# ML estimates for known or invented materials (not calculations)

## Gd2S3O12 (P213)
ML-HSE06, on the structure from r2SCAN results
electronic permittivity: 2.33

## Ag2ZnLaAlSe5 (P1)
ML-r2SCAN results
electronic permittivity by r2SCAN: 7.28

## Ba3SeS2 (P-3m1)
ML-HSE06 results
electronic permittivity: 4.44

## KLi2LaSb2 (P-3m1)
ML-HSE06 results
electronic permittivity: 9.1

## SrSeO4 (strontium selenate) (I41/a)
ML-r2SCAN results
electronic permittivity by r2SCAN: 2.96

## LaPdIrO6 (P-31c)
ML-HSE06 results
electronic permittivity: 6.63

## Ca3Hf2SiSe9 (P3)
ML-r2SCAN and r2SCAN+rVV10 results
electronic permittivity: 6.91

## Cu3(AsO4)2 (copper(II) arsenate) (P21/c)
ML-HSE06, on the structure from r2SCAN+U results
electronic permittivity: 3.71

## Ra2MgTeO6 (Fm-3m)
ML-HSE06 results
electronic permittivity: 3.72

## Ca2AlSbO5 (Ima2)
ML-r2SCAN+U and HSE06 results
electronic permittivity: 3.72

## Sr2BiNb3O11 (P-1)
ML-HSE06 results
electronic permittivity: 4.41

## Sr2AlSbO5 (P4/nmm)
ML-HSE06 results
electronic permittivity: 3.85

## Na3SbSe4 (sodium selenoantimonate) (I-43m)
ML-r2SCAN results
electronic permittivity by r2SCAN: 5.44

## Sr2Mn2Sb2O (P63/mmc)
ML-r2SCAN+rVV10 and PBEsol+U results
electronic permittivity: 10.0

## MgTa2N4 (P63mc)
ML-HSEsol results
electronic permittivity: 8.3

## LiCdAlP2 (P-4m2)
ML-r2SCAN results
electronic permittivity: 8.3

## Zn3TmGaO6 (R3m)
ML-HSE06 results
electronic permittivity: 3.64

## Y9IrRh2O18 (R-3)
ML-HSE06 results
electronic permittivity: 4.41

## K8B2AtN4Cl (Cmmm)
ML-r2SCAN and r2SCAN+rVV10 results
electronic permittivity: 2.97

## RbGaF4 (Pnma)
ML-HSE06 results
electronic permittivity: 2.03

## BaB2S4 (R-3)
ML-r2SCAN results
electronic permittivity: 4.16

## Sr6Ti2Sn6GeO24 (P1)
ML-HSE06 results
electronic permittivity: 3.88

## Zn2Ti4O9F2 (C2/m)
ML-r2SCAN results
electronic permittivity: 4.80

## Ba3Sr3P4O16 (R-3m)
ML-r2SCAN results
electronic permittivity by r2SCAN: 2.98